Learned estimates of DFT results for possibly hypothetical materials (not calculations):

With ML-HSE06, we obtain for a C-for-P substitution in Ca₃Al₂P₄ (space group C2/c) (remark: further charges may be stable) a transition level above valence band (0/-1) of 0.18 eV.
With ML-r2SCAN with HSE06 band edges, we obtain for Ag on B's site in AgBTe2 (space group I-42d) (remark: further charges may be stable) a transition level above valence band (0/-1) of 0.22 eV.
With ML-HSE06, we obtain for a Li-for-Zn substitution in RbTbZnSe₃ (space group Cmcm) (remark: further charges may be stable; 4f levels left out) a transition level above valence band (0/-1) of 0.23 eV.
Calculations on interstitial O in In3O3(PO4) (space group R3m) with ML-r2SCAN with HSE06 band edges (remark: further charges may be stable) yield a transition level above valence band (0/-1) of 2.44 eV.
With ML-r2SCAN+rVV10 with HSE06 band edges, we obtain for antisite Sn on the In sublattice in AgInSnTe₄ (space group I4̄) (remark: further charges may be stable) a transition level above valence band (0/-1) of 0.98 eV.
With ML-DD-RSH-CAM, we obtain for a S vacancy defect in P₂TeS₈ (space group C2/m) (remark: further charges may be stable) a transition level above valence band (0/-1) of 1.59 eV.
Calculations on B on O's site in Li2S2O7 (space group P-1) with ML-HSE06 (remark: further charges may be stable) yield a transition level above valence band (0/-1) of 4.50 eV.
With ML-HSE06, we obtain for Ge on P's site in B6AsP5 (space group P3m1) (remark: further charges may be stable) a transition level above valence band (0/-1) of 0.11 eV.
Calculations on a S-for-F substitution in ordered Cs₀.₅Rb₀.₅BeInF₆ (space group P2₁/m) with ML-HSE06 (remark: further charges may be stable) yield a transition level above valence band (0/-1) of 4.63 eV.
Calculations on a F-for-Te substitution in Te₂SO₇ (space group Pmn2₁) with ML-HSE06 (remark: further charges may be stable) yield a transition level above valence band (0/-1) of 1.24 eV.
With ML-HSE06, we obtain for a Cr-for-Ga substitution in ordered In₀.₁₂₅Ga₀.₈₇₅As (space group F4̄3m) (remark: further charges may be stable) a transition level above valence band (0/-1) of 0.58 eV.
With ML-r2SCAN+rVV10 with HSE06 band edges, we obtain for a Na vacancy defect in Na₂Au₂SnS₄ (space group P1̄) (remark: further charges may be stable) a transition level above valence band (0/-1) of 0.44 eV.
With ML-DD-RSH-CAM, we obtain for N on O's site in BiB2O4F (space group P32) (remark: further charges may be stable) a transition level above valence band (0/-1) of 3.04 eV.
Calculations on a N-for-O substitution in Mg₂HfO₄ (space group C2/m) with ML-HSE06 (remark: further charges may be stable) yield a transition level above valence band (0/-1) of 2.25 eV.
With ML-r2SCAN with HSE06 band edges, we obtain for a C-for-N substitution in YGe₃N₅ (space group P2₁2₁2₁) (remark: further charges may be stable) a transition level above valence band (0/-1) of 1.56 eV.
With ML-HSE06, we obtain for a Li-for-Mg substitution in ordered MgSn₀.₅Si₀.₅P₂ (space group I4̄) (remark: further charges may be stable) a transition level above valence band (0/-1) of 0.22 eV.